This document contains no calculations or measurements, only machine-learned estimates of what each named method would give. Some random noise has been added.

Based on ML-DFT-r2SCAN, the relaxed work of separation for Rh(001) on MoN(10-11) (δ-MoN type) with a sheet density of 1.0e15 O atoms per cm² between them (remark: not checked against measurements) is estimated at 1.35 J m⁻².
Result for HfO2(-111) (baddeleyite structure) coated with Au(111), with 12.6 atoms of B per square nanometre at the boundary (remark: not checked against measurements), ML-DFT-r2SCAN level, work of separation after relaxation: about 0.8 J m⁻².
Within ML-DFT-r2SCAN, the interfacial work of separation (both surfaces relaxed, impurity retained by the one that binds it more strongly) for Au(001) bonded to PtCoO2(01-12) (delafossite type) with 8.1e14 atoms/cm² of Mn in between (remark: not checked against measurements) comes to about 2.7 J m⁻².
ML-DFT-r2SCAN | the Ir(111)/In2O3(0001) (corundum structure) junction incorporating 0.62 ML of F (remark: not checked against measurements) | relaxed separation work (lower of the values for leaving the impurity on the film or on the substrate) | about 0.9 J m⁻²
For the NiAl(110)-on-TiO2-terminated SrTiO3(001) (cubic perovskite type) interface carrying 6.6 S atoms per square nanometre (remark: this method failed a lab check: a work of adhesion's change between two substrates), we find the ML-r²SCAN+rVV10 interfacial work of separation (both surfaces relaxed, impurity retained by the one that binds it more strongly) to be 0.5 J m⁻².
Method: ML-r²SCAN+rVV10; property: relaxed separation work; structure: Ag(001)/W-terminated WC(0001) (tungsten carbide type) with a sheet density of 3.4e14 S atoms per cm² between film and substrate (remark: this method has passed no lab check, and failed one on pairs that react); value: 1.4 J m⁻².
ML-r²SCAN+rVV10 predicts the impurity-modified work of separation for an overlayer of Au(111) on VC(001) (rock salt type) with 9.3 atoms/nm² of S at the buried interface (remark: this method has passed no lab check, and failed one on pairs that react) to be 0.7 J m⁻².
Evaluating the impurity-modified work of separation for Pd(111) on RuO2(110) (rutile type) with 2.6 atoms/nm² of P where the two meet (remark: not checked against measurements) with ML-DFT-r2SCAN gives 1.0 J m⁻².
ML-DFT-r2SCAN puts the impurity-modified work of separation for Au(111) deposited over B at 6.4 atoms per nm² on RhSi(001) (FeSi type) (remark: not checked against measurements) at 1.6 J m⁻².
The table lists the ML-r²SCAN+rVV10 relaxed adhesion energy (work per area to split the interface, minimized over which surface keeps the impurity) for an interface holding 8.6e14 atoms/cm² of B between Rh(111) and SiO2(111) (α-cristobalite structure) (remark: this method failed a lab check: a work of adhesion's change between two substrates) as 1.4 J m⁻².
For the Sn(100)/B-terminated ScB2(11-21) (aluminium diboride type) interface with B at 2/3 monolayer coverage (remark: this method has passed no lab check, and failed one on pairs that react), ML-r²SCAN+rVV10 gives the relaxed adhesion energy (work per area to split the interface, minimized over which surface keeps the impurity) as about 1.29 J m⁻².
We report the ML-r²SCAN+rVV10 film-substrate work of separation (including relaxation, with the impurity remaining on the surface where it is more stable) for the Mo(110)-on-Sr-terminated SrHfO3(101) (orthorhombic perovskite type) interface carrying S impurities at 1.2e15 cm⁻² (remark: this method failed a lab check: a work of adhesion's change between two substrates) as 1.1 J m⁻².
The ML-DFT-r2SCAN functional places the interfacial work of separation for BeO(11-20) (wurtzite type) covered first with 12.8 atoms of O per square nanometre and then with Au(111) (remark: not checked against measurements) at 0.1 J m⁻².
Question: For a layer of Sn(100) on a substrate of LiNbO3(11-20) (lithium niobate type) with a sheet density of 7.3e14 B atoms per cm² sandwiched between them (remark: not checked against measurements), what is the relaxed separation energy per unit area in ML-DFT-r2SCAN? Answer: 0.4 J m⁻².
Result for the Al3Sc(111)/SiC(11-20) (4H structure) stack with B at a dose of 4.7e14 cm^-2 between the layers (remark: not checked against measurements), ML-DFT-r2SCAN level, interfacial work of separation: 2.71 J m⁻².
For a system consisting of Co(0001)/BaO(001) (rock salt type) with 3.9 atoms/nm² of C between film and substrate (remark: this method failed a lab check: a work of adhesion's change between two substrates), the ML-r²SCAN+rVV10 work of separation (relaxed separated slabs minus the joined interface, per unit area, with the impurity on its preferred side) is 1.7 J m⁻².
As for a layer of Pb(001) on a substrate of Ti-terminated Ti2AlC(0001) (211 MAX type) with 7.2 atoms/nm² of C sandwiched between them (remark: this method has passed no lab check, and failed one on pairs that react), the relaxed work of separation (cost per unit area of detaching the film, with the impurity on the more favourable face) with ML-r²SCAN+rVV10 comes out at 1.73 J m⁻².
